{"compound": "Na3B5O9", "space_group": "C2", "method": "ML-HSE06", "estimated bandgap [eV]": 6.66}
{"compound": "HfSe5", "space_group": "Cmcm", "method": "ML-HSE06", "estimated bandgap [eV]": 0.05}
{"compound": "LiPaSnS4", "space_group": "Imma", "method": "ML-HSE06", "estimated bandgap [eV]": 1.30}
{"compound": "Sr4YO(BO3)3", "space_group": "Cm", "method": "ML-HSE06", "estimated bandgap [eV]": 5.80}
{"compound": "YbSbSe3", "space_group": "P2_1/c", "method": "ML-HSE06", "estimated bandgap [eV]": 0.95}
{"compound": "AgSH", "space_group": "Ama2", "method": "ML-HSE06", "estimated bandgap [eV]": 2.33}
{"compound": "Pd2AgSi", "space_group": "Fmmm", "method": "ML-HSE06", "estimated bandgap [eV]": 0.00}
{"compound": "Ta3S6N", "space_group": "Pa-3", "method": "ML-HSE06", "estimated bandgap [eV]": 0.54}
{"compound": "Ba2HOBr", "space_group": "P2_1", "method": "ML-HSE06", "estimated bandgap [eV]": 4.45}
{"compound": "Ca3LaIrPdPt2", "space_group": "P31m", "method": "ML-HSE06", "estimated bandgap [eV]": 0.00}
{"compound": "LiBaScSe3", "space_group": "Cmcm", "method": "ML-HSE06", "estimated bandgap [eV]": 1.99}
{"compound": "Sm2Be2SiO7", "space_group": "P-42_1m", "method": "ML-HSE06", "remark": "4f levels left out", "estimated bandgap [eV]": 6.78}
{"compound": "NaCoPaO4", "space_group": "Imma", "method": "ML-HSE06", "estimated bandgap [eV]": 4.08}
{"compound": "Eu2CuH4W2O12", "space_group": "P2_1/c", "method": "ML-HSE06", "estimated bandgap [eV]": 2.86}
{"compound": "Mo2S9", "space_group": "P-1", "method": "ML-GW (G0W0@r2SCAN)", "estimated bandgap [eV]": 2.36}
{"compound": "Ba3Sr7Ta3O15", "space_group": "Cm", "method": "ML-HSE06", "estimated bandgap [eV]": 0.52}